ML-r²SCAN+rVV10 gives a CaMg₂As₂(10-11) slab (P-3m1, #164) a valence band maximum below the vacuum level of 4.01 eV.